Predictions of a model fitted to DFT for materials that may not exist:

cubic GaAs(110) with an orthorhombic RuSb2(101) overlayer, lattice match 3
functional: ML-r2SCAN+rVV10 with HSE06 band edges
barrier height for holes going from RuSb2 to GaAs: 0.27 eV